Surrogate-model predictions

When MgB2(10-11) (P6/mmm) deposited on TaB(111) (Cmcm) is calculated with ML-r²SCAN+rVV10, the work of separation is 4 J/m².